Estimates for ideal, clean interfaces

formula  theory  remark  work of separation [J/m²]
YCuS₂(001)/K₂PtS₂(011)  surrogate r2SCAN+rVV10  -  0.62
YCu₅(112̄1)/CaCd₂Sb₂(101̄1)  surrogate r2SCAN+rVV10  this method failed a lab check: work of separation  1.64
AlP(110)/Gd₃NbO₇(100)  surrogate r2SCAN+rVV10  -  1.46
Ir(111)/BaTe₃(101)  surrogate r2SCAN+rVV10  this method failed a lab check: work of separation  1.88
Mo₃B₂(110)/hexagonal C(0001)  surrogate r2SCAN+rVV10  -  1
Ce(001) in contact with rock salt-structured NaF(001)  surrogate r2SCAN+rVV10  this method failed a lab check: a work of adhesion's change between two substrates  0.51
ZrNi₃(101̄1)/Cu₃Al(001)  surrogate r2SCAN+rVV10  -  4.06
P63/mmc Ho(10-10) on I4/mcm Zr2Si(101)  surrogate r2SCAN+rVV10  -  2.84